Machine-learning estimates, not calculations

surrogate HSE06 gives Ga on Si's site next to Nb on Si's site in α-quartz SiO2 (space group P3221) (remark: shallow levels aren't counted) a (-/2-) thermodynamic transition level below the conduction band edge of 0.82 eV.

ML-predicted HSE06 gives a P-on-Si substitution paired with K at an interstitial site in zinc-blende SiGe (space group F-43m) (ordered alloy phase) (remark: shallow levels aren't counted) a (2+/0) thermodynamic transition level above the valence band edge of 0.84 eV.

ML-estimated r²SCAN predicts that diffusion of B-site Cd via B vacancies in zinc-blende BN (space group F-43m) (-4 charge state) has a migration barrier of 3.23 eV.

estimated HSE06 predicts that an Au-on-C substitution paired with a Ti-on-Si substitution in 4H-SiC (remark: shallow levels aren't counted) has a (+/0) thermodynamic transition level above the valence band edge of 0.83 eV.